Estimates, from a fitted model

For each compound: ML-estimated Debye temperature [K]; ML-estimated volume modulus [GPa]; ML-estimated average volume per atom [Å³ per atom]; ML-estimated enthalpy of formation [eV/atom]
MgIr2Al 381 220 13.90 -0.70
AlGa0.1P0.9 493 80 20.3 -0.71
AlNi2B 503 200 9.94 -0.47
Ge2Pd2Gd0.1Yb0.9 225 110 18.00 -0.78
K0.3Al0.98Ga0.014C1.7 588 100 13.25 -0.05
hexagonal Sn2CS (P63/mmc) 221 52 20.3 -0.03
YbSb2Ga2 (P63/mmc) 218 53 26.6 -0.54
V1.8Os0.2 417 200 13.75 -0.15
RuMn3Si 458 140 13.03 -0.29
ReAu2 252 210 16.13 0.22
LiNi2Al2 470 110 12.78 -0.46
La4Ni4Sb 198 60 22.9 -0.54
CaRh4As3 327 150 16.14 -0.71
Pb0.9Sn0.6Se0.4Te0.1 140 40 29.5 -0.26
TaSe1.33Te0.67 169 46 23.5 -0.75
FeSb2S3.98Te0.02 239 36 21.8 -0.37
RbAuZrS3 191 36 24.2 -1.3
tetragonal EuPd2Si1.79Sb0.21 (I4/mmm) 262 110 18.01 -0.9
Lu2GaPt2 218 130 19.45 -1.1
Ta5Pd3 269 210 16.67 -0.26
Sr0.98Ba0.02Ni2As2 239 59 18.42 -0.69
Mn1.5Cr1.5Cu 398 110 13.02 -0.03
RuGe2Ag 288 130 16.32 -0.12
Bi2Ga 127 44 28.7 -0.08